Machine-learning estimates, not calculations

crystal	theory	ideal work of separation [J m-2]
Ba2ZnBi2(110) [Ibam]/InSe(0001) [P6_3/mmc] junction	estimated r²SCAN+rVV10	0.41
CdZnTe2(100) [P-4m2] [zincblende (110)]/Li2AgSb(100) [F-43m] junction	estimated r²SCAN+rVV10	0.7
RbTmO2(0001) [R-3m]/Mg2Si(111) [Fm-3m] junction	estimated r²SCAN+rVV10	0.26
Fm-3m LiH(100) on C2/m As2Te3(001)	estimated r²SCAN+rVV10	0.31